Estimated by a model fitted to DFT

According to ML-estimated HSE06, P on the Hf sublattice in the first coordination shell of one Y atom in place of a host Hf atom in monoclinic HfO2 (remark: shallow levels aren't counted) has a +2/+1 thermodynamic level below the CBM of 5.46 eV.
According to surrogate HSE06, an Ag_Si substitution paired with a F atom occupying a C site in 4H-SiC has a pair binding energy at total charge 0 of 3.94 eV.